Surrogate-model predictions

{"compound": "Fm-3m HfC(100) on I4/mmm WSi2(001)", "method": "ML-predicted r2SCAN+rVV10", "interfacial work of separation [J/m²]": 4.34}
{"compound": "MoB(110)–Pb(111) interface", "method": "ML-predicted r2SCAN+rVV10", "remark": "this method has passed no lab check, and failed one on pairs that react", "interfacial work of separation [J/m²]": 1.7}
{"compound": "orthorhombic Zr2Se(010)/monoclinic Ba2Bi2O5(100)", "method": "ML-predicted r2SCAN+rVV10", "remark": "this method failed a lab check: work of separation", "interfacial work of separation [J/m²]": 1.98}
{"compound": "body-centered tetragonal In(101)/c-BN(111)A", "method": "ML-predicted r2SCAN+rVV10", "remark": "this method failed a lab check: work of separation", "interfacial work of separation [J/m²]": 1.33}
{"compound": "rhombohedral BaTiF6(01-12)/monoclinic HfZrO4(001) [ferroelectric hafnia (100)]", "method": "ML-predicted r2SCAN+rVV10", "interfacial work of separation [J/m²]": 1.16}
{"compound": "cubic LaPt2(111)/L12 CuAu3(100)", "method": "ML-predicted r2SCAN+rVV10", "interfacial work of separation [J/m²]": 2.95}
{"compound": "orthorhombic ZrGe2(010)/tetragonal LaOCl(001)", "method": "ML-predicted r2SCAN+rVV10", "remark": "this method failed a lab check: work of separation", "interfacial work of separation [J/m²]": 0.3}
{"compound": "cubic RuAl(100)/orthorhombic SrZnO2(001)", "method": "ML-predicted r2SCAN+rVV10", "remark": "this method failed a lab check: work of separation", "interfacial work of separation [J/m²]": 2.26}
{"compound": "tetragonal SrMoO4(001)/tetragonal ZnGa2S4(100)", "method": "ML-predicted r2SCAN+rVV10", "interfacial work of separation [J/m²]": 0.32}
{"compound": "R-3m RbErO2(0001) on P63/mmc LiNbO2(0001)", "method": "ML-predicted r2SCAN+rVV10", "interfacial work of separation [J/m²]": 0.69}
{"compound": "cubic Co2MnSi(111)/fcc Au(111)", "method": "ML-predicted r2SCAN+rVV10", "interfacial work of separation [J/m²]": 3.1}
{"compound": "tetragonal Bi2O2Se(103)/cubic RbGeI3(110)", "method": "ML-predicted r2SCAN+rVV10", "interfacial work of separation [J/m²]": 0.23}
{"compound": "fcc Pb(110)/orthorhombic BaZnF4(010)", "method": "ML-predicted r2SCAN+rVV10", "remark": "this method failed a lab check: work of separation", "interfacial work of separation [J/m²]": 0.27}
{"compound": "hexagonal WC(11-20)/rhombohedral SbI3(0001)", "method": "ML-predicted r2SCAN+rVV10", "remark": "this method failed a lab check: work of separation", "interfacial work of separation [J/m²]": 1.11}
{"compound": "Fm-3m YH2(111) on Im-3m Mo(100)", "method": "ML-predicted r2SCAN+rVV10", "interfacial work of separation [J/m²]": 2.9}
{"compound": "rhombohedral PtTe(0001)/bcc Ta(100)", "method": "ML-predicted r2SCAN+rVV10", "interfacial work of separation [J/m²]": 2.52}